1. Ag6Ba2InLaS8 (C2), (11-1) slab, from the bulk band edges: ML-r²SCAN ionization energy 4.65 eV
2. Au7Ca2Mg12 (P-6): ML-r²SCAN E_form -0.55 eV/atom
3. CuIr5Ti (P4/mmm): ML-r²SCAN E_form -0.30 eV/atom
4. Pd(001) on CdF2(111) (fluorite structure): ML-r2SCAN+rVV10 with HSE06 band edges Schottky barrier Φ_n 0.91 eV